Properties predicted by machine learning (not calculations).

Tutton salt K₂Ni(SeO₄)₂·6H₂O, (110) face, from the bulk band edges; ML-r²SCAN+U; ionization energy 6.83 eV
triclinic F5 Ga1 O1 Ti1 (P1), (1̄21) face, from the bulk band edges; ML-HSE06; ionization energy 11.31 eV
cubic F3 In1 (Pm3̄m), (110) face, from the bulk band edges; ML-HSE06; ionization energy 12.06 eV
rhombohedral Ir1 O6 Sr2 Ta1 (R3̄), (0001) face, from the bulk band edges; ML-HSE06; ionization energy 4.28 eV
Na6Sr3BeGe3S13 (P-1), (10-1) surface, from the bulk band edges; ML-HSE06; ionization energy 5.35 eV
cubic F2 Zn1 (Fm3̄m), (110) face, from the bulk band edges; ML-r²SCAN+U; ionization energy 8.69 eV
Co2GaAlO4 (P-3m1), (10-11) surface, from the bulk band edges; ML-r²SCAN; ionization energy 4.31 eV
monoclinic F3 Rb2 Tl1 (C2/m), (101̄) face, from the bulk band edges; ML-r²SCAN; ionization energy 5.13 eV
cubic Ga2 S4 Zn1 (Fd3̄m), (110) face, from the bulk band edges; ML-r²SCAN+rVV10; ionization energy 6.97 eV
orthorhombic Al1 Ca3 P3 (Pnma), (101) face, from the bulk band edges; ML-HSE06; ionization energy 3.17 eV
orthorhombic Rh1 S3 Th1 (Pnma), (010) face, from the bulk band edges; ML-HSE06; ionization energy 5.98 eV
MgZn3Se4 (I-42m), (001) surface, from the bulk band edges; ML-HSE06; ionization energy 6.22 eV
tetragonal Ru2 Sn1 Ta2 Te1 (I4̄2d), (110) face, from the bulk band edges; ML-r²SCAN; ionization energy 4.44 eV
Sr2Li3GaCo3SbO12 (C2/c), (10-1) surface, from the bulk band edges; ML-r²SCAN+U; ionization energy 5.40 eV
triclinic Cu1 O14 Pr2 S2 Te2 (P1̄), (001) face, from the bulk band edges; ML-HSE06 (remark: 4f levels left out); ionization energy 8.13 eV
monoclinic Ba2 H16 Si9 (C2), (110) face, from the bulk band edges; ML-r²SCAN; ionization energy 4.95 eV
monoclinic O3 Se1 Si2 (C2), (302̄) face, from the bulk band edges; ML-r²SCAN; ionization energy 7.87 eV
tetragonal Cr1 La1 O4 Sr1 (I4mm), (112) face, from the bulk band edges; ML-r²SCAN+U; ionization energy 4.28 eV
cubic K2 Te2 Zn1 (F4̄3m), (111) face, from the bulk band edges; ML-r²SCAN+rVV10; ionization energy 3.75 eV
hexagonal C1 Hf1 O4 (P6̄2m), (101̄0) face, from the bulk band edges; ML-HSE06; ionization energy 8.90 eV
orthorhombic Cd1 Na1 P1 (Pnma), (121) face, from the bulk band edges; ML-r²SCAN+rVV10; ionization energy 3.96 eV
tetragonal In1 S1 (I4/mmm), (105) face, from the bulk band edges; ML-r²SCAN; ionization energy 4.79 eV
triclinic Br24 C8 F6 N7 Ni1 P1 (P1̄), (010) face, from the bulk band edges; ML-r²SCAN+rVV10; ionization energy 6.60 eV
CaTe (Fm-3m), (331) surface, from the bulk band edges; ML-r²SCAN; ionization energy 4.80 eV
YScNpO6 (P-31c), (0001) surface, from the bulk band edges; ML-r²SCAN; ionization energy 7.33 eV
trigonal Ce2 S3 (P3̄1c), (21̄1̄4) face, from the bulk band edges; ML-HSE06; ionization energy 5.25 eV
triclinic O7 V2 Y2 (P1̄), (010) face, from the bulk band edges; ML-r²SCAN+U; ionization energy 4.01 eV
monoclinic Ca3 Na2 Pa1 S6 (C2/m), (010) face, from the bulk band edges; ML-r²SCAN; ionization energy 3.33 eV
orthorhombic F1 H3 Mg1 Rb2 (Immm), (103) face, from the bulk band edges; ML-HSE06; ionization energy 4.44 eV
tetragonal Cu2 Hg1 Si1 Te4 (I4̄2m), (110) face, from the bulk band edges; ML-HSE06; ionization energy 5.33 eV
monoclinic Cu1 F4 Li2 (P2₁/c), (102̄) face, from the bulk band edges; ML-r²SCAN; ionization energy 6.23 eV
tetragonal Ga2 N4 Si1 Zn1 (I4̄2m), (110) face, from the bulk band edges; ML-HSE06; ionization energy 6.87 eV